orthorhombic CrMn$_2$AlB$_4$ (chromium manganese aluminum boride) (No. 47); ML-r²SCAN; predicted bandgap energy: 0.00 eV
trigonal InAlWSe$_6$ (indium aluminum tungsten selenide) (No. 163); ML-r²SCAN; predicted bandgap energy: 0.00 eV
hexagonal TaTi$_7$Fe$_8$Sb$_8$ (tantalum titanium iron antimonide) (No. 174); ML-r²SCAN; predicted bandgap energy: 0.00 eV
monoclinic Bi$_2$Fe$_3$O$_{11}$PbTe$_2$ (No. 15); ML-r²SCAN+U; predicted bandgap energy: 1.93 eV
trigonal Al$_3$Au$_3$Cu$_2$Rh$_2$S$_{10}$ (No. 163); ML-r²SCAN; predicted bandgap energy: 0.82 eV
Mg17Hg22Sb5As6 (P4/mmm); ML-r²SCAN; predicted bandgap energy: 0.00 eV
SrTi4NbPS5O6 (P-1); ML-r²SCAN+U; predicted bandgap energy: 0.40 eV
orthorhombic intermetallic La$_2$Sr$_3$Sn$_4$ (No. 20); ML-r²SCAN; predicted bandgap energy: 0.00 eV
Y2ZrCu6 (P6/mmm); ML-r²SCAN; predicted bandgap energy: 0.00 eV
monoclinic Y$_2$Sc$_2$Fe$_{22}$Si$_3$ (yttrium scandium iron silicide) (No. 10); ML-r²SCAN; predicted bandgap energy: 0.00 eV
cubic Ca$_4$BiSb$_3$ (calcium bismuth antimonide) (No. 221); ML-optB86b-vdW; predicted bandgap energy: 0.00 eV
cubic Cs$_2$KScCl$_6$ (cesium potassium scandium chloride) (No. 225); ML-r²SCAN+rVV10; predicted bandgap energy: 4.69 eV